Calculated results with some random noise added

At the approximate HSE06 level, F on O's site next to interstitial N in monoclinic HfO2 [P21/c] (remark: F_O–N_i can rearrange into a lower defect; N_i can rearrange into a lower defect) shows a binding energy (positive if they attract) (between neutral defects) of 3.41 eV.